crystal; space group; system; functional; remark; result
(001)-oriented NaPaN2 surface; P1; -; ML-DFT (r2SCAN); -; valence band maximum below the vacuum level 2.37 eV
Hg2Zn3S5; Imm2; -; ML-DFT (r2SCAN); -; modulus of rigidity 24.6 GPa
(0001)-oriented Cu6TcF12 surface; R-3; -; ML-DFT (r2SCAN); -; r2SCAN Ead(OH) 0.35 eV
magnesium zirconate; P3m1; vacancy-mediated oxygen self-diffusion, ion charge: -2, path: the easiest; ML-r2SCAN on a learned potential's paths; -; Em 0.86 eV
cubic CaF2(111) contacted by hexagonal MoC(10-11), coincidence cell 2; -; -; ML-r2SCAN+rVV10 with HSE06 band edges; this method failed a lab check; n-type barrier height 2.81 eV
amorphous In–Al–Te (11 at.% In, 4 at.% Al and 85 at.% Te); -; -; ML-r2SCAN with HSE06's shift; "a learned potential made the glass; this method failed a lab check"; predicted Tauc gap 0.63 eV
Li16CaW6NbSi8O39(O2); Pmm2; -; ML-DFT (r2SCAN); -; compression modulus 117 GPa
MgZnS2; Pmn21; chromium-on-zinc substitution; ML-hybrid DFT (HSE06); further charges may be stable; (0/-) level relative to the valence band maximum 3.03 eV
CsHf6Te2Se2; P-4m2; -; ML-hybrid DFT (HSE06); -; predicted VBM–CBM gap 0.00 eV
Mg6GaSn; P4/mmm; -; ML-DFT (r2SCAN); -; modulus of rigidity 26.8 GPa
tungsten; Pm-3n; Pt in dilute solid solution; ML-DFT (r2SCAN); -; solution energy relative to the elemental solute -0.06 eV
cubic GaAs(110) contacted by tetragonal RuO2(101), coincidence cell 2; -; -; ML-r2SCAN+rVV10 with HSE06 band edges; this method failed a lab check; n-type barrier height 0.85 eV